Machine-learning estimates, not calculations

formula, symmetry, system, theory, remark, result
alpha-Al2O3, R-3c, Li on Al's site next to interstitial Li, ML-estimated HSE06, -, binding energy (positive if they attract) (between neutral defects) 7.98 eV
beta-Ga₂O₃, -, (Cuᵢ–Si_Ga) defect complex, ML-HSE06, shallow levels aren't counted, transition level above valence band (+2/0) 3.7 eV
rutile SnO₂, P4₂/mnm, (Beᵢ–Sr_Sn) defect complex, estimated HSE06, -, binding energy (positive if they attract) (Sr_Sn(-2) + Be_i(+2) → Sr_Sn–Be_i(0)) 2.32 eV
alpha-quartz SiO₂, P3₂21, (Sc_Si–As_O) defect complex, ML-estimated HSE06, shallow levels aren't counted, transition level above valence band (+4/+3) 0.4 eV
anatase TiO₂, I4₁/amd, (Li_Ti–Be_Ti) defect complex, estimated HSE06, shallow levels aren't counted, transition level below conduction band (-3/-5) 1.76 eV
zinc-blende GaP, F-43m, (Kᵢ–Fe_Ga) defect complex, ML-predicted HSE06, -, binding energy (positive if they attract) (Fe_Ga(-1) + K_i(+1) → Fe_Ga–K_i(0)) 0.6 eV
antiferrodistortive SrTiO₃, -, (Beᵢ–V_Ti) defect complex, ML-HSE06, -, binding energy (positive if they attract) (between neutral defects) 5.51 eV
monoclinic ZrO₂, P2₁/c, (Cuᵢ–C_O) defect complex, surrogate HSE06, -, binding energy (positive if they attract) (between neutral defects) 3.27 eV
MgO, Fm-3m, "Pd migration by the interstitial mechanism, rock-salt, charge +1", estimated HSE06, -, migration barrier 0.43 eV
cuprite Cu₂O, -, "Sb interstitial migration, singly positive", ML-predicted r2SCAN, -, migration barrier 0.5 eV
wurtzite ZnO, P6₃mc, (Sn_Zn–Be_Zn) defect complex, ML-HSE06, -, binding energy (positive if they attract) (Fermi level at the valence band's top) 0.05 eV
baddeleyite-type HfO₂, -, (Mnᵢ–Ti_Hf) defect complex, estimated HSE06, shallow levels aren't counted, transition level above valence band (+2/+1) 2.64 eV
wurtzite GaN, -, "Cr interstitial migration, net charge 0", ML-predicted HSE06, -, migration barrier 1.84 eV
2H-WSe₂, -, (Zr_W–Ta_W) defect complex, ML-predicted HSE06, -, binding energy (positive if they attract) (Ta_W(-1) + Zr_W(0) + h⁺ → Ta_W–Zr_W(0)) 0.15 eV
hafnon (HfSiO₄), -, (Fᵢ–Ta_Hf) defect complex, ML-estimated HSE06, -, binding energy (positive if they attract) (Ta_Hf(0) + F_i(-1) → Ta_Hf–F_i(-1)) 0.22 eV
ordered Hf₀.₅Zr₀.₅O₂, Pc, "(V_O–Ba_Zr) defect complex, ordered mixed crystal", surrogate HSE06, -, binding energy (positive if they attract) (Ba_Zr(-2) + v_O(0) → Ba_Zr–v_O(-2)) 0.72 eV
2H-MoS₂, -, (V_Mo–Y_Mo) defect complex, ML-HSE06, -, binding energy (positive if they attract) (Y_Mo(-1) + v_Mo(0) + h⁺ → Y_Mo–v_Mo(0)) 1.59 eV
InGaZnO₄, P2/m, "(V_Ga–P_Ga) defect complex, ordered mixed crystal", surrogate HSE06, -, binding energy (positive if they attract) (Fermi level at the conduction band's bottom) 2.35 eV
cubic diamond (C), -, (Te_C–Sn_C) defect complex, estimated HSE06, shallow levels aren't counted, transition level above valence band (+1/0) 2.98 eV
CaF₂, Fm-3m, (Nᵢ–K_Ca) defect complex, ML-predicted HSE06, shallow levels aren't counted, transition level above valence band (+3/+2) 0.17 eV
4H-SiC, -, (Mnᵢ–Cl_C) defect complex, ML-estimated HSE06, -, binding energy (positive if they attract) (between neutral defects) 1.48 eV
cubic CeO₂, -, (Fᵢ–Sr_Ce) defect complex, estimated HSE06, -, binding energy (positive if they attract) (Sr_Ce(-2) + F_i(-1) → Sr_Ce–F_i(-3)) 0.24 eV
Ti, P63/mmc, "As migration by the vacancy mechanism, hcp, on Ti's site, paired with a vacancy of Ti", ML-estimated r2SCAN, -, migration barrier 0.97 eV
zircon-type ZrSiO₄, -, "S interstitial migration, doubly negative", ML-estimated HSE06, -, migration barrier 0.36 eV
hexagonal BN, -, "Cl–vacancy pair moving on the N sublattice, triply positive", ML-predicted HSE06, -, migration barrier 5.46 eV
tetragonal SnO, -, "Mn interstitial migration, net charge 0", estimated HSE06, -, migration barrier 0.62 eV
diamond cubic Si, Fd-3m, "interstitial Cr next to interstitial vanadium (V, which isn't a vacancy)", surrogate HSE06, shallow levels aren't counted, transition level above valence band (+2/+1) 0.28 eV
diamond-cubic Ge, -, "Ca–vacancy pair moving on the Ge sublattice, doubly negative", estimated r2SCAN, -, migration barrier 1.65 eV
wurtzite BeO, -, "In interstitial migration, singly positive", ML-HSE06, -, migration barrier 1.23 eV
rutile GeO2, P42/mnm, As on O's site next to interstitial C, ML-predicted HSE06, -, binding energy (positive if they attract) (Fermi level at the conduction band's bottom) 0.79 eV
zinc-blende GaSb, -, "Hf interstitial migration, net charge 0", ML-predicted r2SCAN, -, migration barrier 1.52 eV
zinc-blende AlAs, -, "Pd interstitial migration, net charge 0", ML-r2SCAN, -, migration barrier 0.44 eV